Machine-learning estimates for possibly hypothetical materials:

Al0.5625Ga0.4375P/In0.125Al0.5625Ga0.3125P on In0.25Al0.75As(001) by ML-HSE06 + spin-orbit coupling (remark: this method failed a lab check) → VBM of Al<sub>0.5625</sub>Ga<sub>0.4375</sub>P relative to In<sub>0.125</sub>Al<sub>0.5625</sub>Ga<sub>0.3125</sub>P 0.05 eV
AlSb<sub>0.75</sub>P<sub>0.25</sub>–GaSb<sub>0.875</sub>As<sub>0.125</sub> heterointerface (substrate: InP(001)) by ML-HSE06 + spin-orbit coupling (remark: this method failed a lab check) → VBM of AlP<sub>0.25</sub>Sb<sub>0.75</sub> relative to GaAs<sub>0.125</sub>Sb<sub>0.875</sub> -0.62 eV
AsLi5Mo2Ir3Se4 (P312) by ML-r2SCAN+rVV10 → shear elastic modulus 45.8 GPa
Ge<sub>2</sub>Bi<sub>2</sub>Te<sub>5</sub> (Cm, no. 8), paired Ge-on-Bi and Bi-on-Ge antisites, charge: 0 by ML-r2SCAN+rVV10 → formation energy of a pair of neighbouring anti-site defects 0.00 eV
Ga<sub>3</sub>SbAs<sub>2</sub> (I-4m2, no. 119) by ML-DFT (r2SCAN) → high-frequency relative permittivity 12.9
Sc2ZrGa6 (P-6m2), (20-21) surface by ML-DFT (r2SCAN) → surface energy σ 1.23 J m-2
Y<sub>2</sub>Pd<sub>3</sub>P (Fmmm, no. 69), migration of the P vacancy, path: the easiest by ML-r2SCAN on a learned potential's paths → migration energy 1.57 eV
Li<sub>2</sub>Ca<sub>3</sub>Zn<sub>3</sub>Be<sub>4</sub>Y<sub>2</sub>Se<sub>14</sub> (Pm, no. 6) by ML-HSEsol → formation energy from the elements -1.43 eV per atom